Estimated by a model fitted to DFT

We ran ML-r²SCAN+rVV10 on P-3m1 SrMg2Bi2(0001) with a Fm-3m Pb(111) overlayer (remark: this method failed a lab check: work of separation) and found that its ideal work of separation (W_sep) is 0.73 J m⁻². We ran ML-r²SCAN+rVV10 on Cmcm Pd3S(001) with a P63/mmc Hf(10-11) overlayer and found that its ideal work of separation (W_sep) is 4.27 J m⁻². When R3m MoS2(0001) with a Pm-3m CoGa(110) overlayer is calculated with ML-r²SCAN+rVV10 (remark: this method failed a lab check: work of separation), the ideal work of separation (W_sep) is 0.73 J m⁻². We ran ML-r²SCAN+rVV10 on I-42m Cu2CdGeTe4(103) with a Pm-3m Sc3InN(110) overlayer (remark: this method failed a lab check: work of separation) and found that its ideal work of separation (W_sep) is 2.19 J m⁻². We ran ML-r²SCAN+rVV10 on P63/mmc Ti(10-11) with a Fd-3m YIr2(110) overlayer and found that its ideal work of separation (W_sep) is 5.38 J m⁻². When Fm-3m HfB12(111) with a P6/mmm AlB2(0001) overlayer is calculated with ML-r²SCAN+rVV10, the ideal work of separation (W_sep) is 4.87 J m⁻². We ran ML-r²SCAN+rVV10 on Fd-3m YIr2(111) with a Fd-3m HfMo2(111) overlayer and found that its ideal work of separation (W_sep) is 6.19 J m⁻². We ran ML-r²SCAN+rVV10 on Fm-3m PbSe(110) with a Pbcn FeAl3Si2(001) overlayer (remark: this method failed a lab check: work of separation) and found that its ideal work of separation (W_sep) is 1.24 J m⁻². When Fm-3m Co2FeAl(110) with a Fm-3m Au(100) overlayer is calculated with ML-r²SCAN+rVV10, the ideal work of separation (W_sep) is 3.35 J m⁻². We ran ML-r²SCAN+rVV10 on P213 CoSi(100) with a Pm-3m LaMg(110) overlayer and found that its ideal work of separation (W_sep) is 2.81 J m⁻². When P63mc BeO(0001)A with a Fd-3m LaRu2(111) overlayer is calculated with ML-r²SCAN+rVV10 (remark: this method failed a lab check: work of separation), the ideal work of separation (W_sep) is 2.19 J m⁻². When P2/c ScTaO4(11-1) with an Im-3m Li(100) overlayer is calculated with ML-r²SCAN+rVV10 (remark: this method failed a lab check: work of separation), the ideal work of separation (W_sep) is 1.17 J m⁻². When P-6m2 MoC(11-20) with a Pm-3m TmAu(111) overlayer is calculated with ML-r²SCAN+rVV10, the ideal work of separation (W_sep) is 3.18 J m⁻². We ran ML-r²SCAN+rVV10 on Pm-3n Nb3Pt(110) on I4/mmm In(110) and found that its ideal work of separation (W_sep) is 3 J m⁻². We ran ML-r²SCAN+rVV10 on Zr-terminated SrZrO3(101) covered by Zr(0001) (remark: this method failed a lab check: a work of adhesion's change between two substrates) and found that its separation work is 2.02 J m⁻². When Pm-3m Pd3Sn(100) with a Fm-3m Al(110) overlayer is calculated with ML-r²SCAN+rVV10, the ideal work of separation (W_sep) is 3.83 J m⁻².